Estimates, from a fitted model

# ML-estimated enthalpy of formation [eV/atom]; ML-estimated compression modulus [GPa]; ML-estimated melting point [K]; ML-estimated coefficient of thermal conductivity [W/(m K)]; ML-estimated volume per atom [Å³]
Nd4Ag2O7: -2.83 110 1800 2.32 16.57
B3Ir7: -0.17 340 1805 14.3 11.92
TbOs2: -0.27 220 2571 10.3 17.89
NdH12I3O6: -1.19 19 595 1.11 14.36
ZnAg2SO5: -1.18 65 965 0.98 13.15
CaSeS4: -0.80 31 782 1.60 23.9
Ta2As: -0.46 200 2290 8.5 16.88
PtI3 (platinum iodide): -0.22 19 664 1.31 33.6
orthorhombic Ir3Ge4 (iridium germanide) (Pnma, no. 62): -0.33 170 1541 7.2 16.02
Ho2NiP4: -1.14 110 1615 10.0 17.87
CsIF2 (Pnma): -1.99 15 573 0.63 26.4
Ag3BiSe3 (silver bismuth selenide): -0.20 32 825 0.241 24.1
tetragonal Mg-Ta compound MgTa (P4/nmm, no. 129): 0.09 90 1673 28.8 19.56
GaCo2O4: -1.69 220 2075 8.8 9.80
Sn0.29Ge0.71O2: -1.97 220 1615 28.4 10.22
Li2HfO3 (lithium hafnium oxide): -3.09 100 2058 3.88 10.23
ordered In0.5Al0.5Se: -0.80 32 1153 1.17 25.5
LaCd3Cl9: -1.74 31 843 0.64 25.7
Sr3Al11: -0.25 57 1186 26.9 22.4
AgPd3O2: -0.34 150 1219 8.4 13.23
Ce-Cd compound CeCd2: -0.35 53 1211 12.9 25.9
orthorhombic Bi0.08Ta1.92H0.94 (bismuth tantalum hydride) (C222, no. 21): -0.10 200 1862 23.8 13.12
tetragonal La(AgSe)2 (I4/mmm, no. 139): -1.09 56 1409 0.81 24.4
orthorhombic FeBrO (Pmmn, no. 59): -1.25 33 1024 7.1 18.33